# Predictions of a model fitted to DFT (not simulated directly)

Q: What does ML-r2SCAN meta-GGA give for Ba₁₂ThAl₂Cu₈ (Immm, #71)?
A: The bulk modulus K is 19.4 GPa.

Q: What does ML-r2SCAN meta-GGA give for Fe₆Te₅Rh₄O₂₅ (P2₁/c, #14)?
A: The bulk modulus K is 106 GPa.

Task: estimate the ML-r2SCAN+rVV10 result for Y₅Bi₄Te (Immm, #71).
Answer: modulus of rigidity (G) 38.2 GPa

Task: estimate the ML-r2SCAN+rVV10 result for the MoN (101̄1)/Na (110) interface (remark: this method failed a lab check).
Answer: reversible work per unit area to separate the interface into two free surfaces 1.36 J/m²